ML estimates for possibly hypothetical materials

orthorhombic ZnWCO6(001) slab (P21212, #18) by ML-r²SCAN+rVV10 => ionization potential (IP) 8.53 eV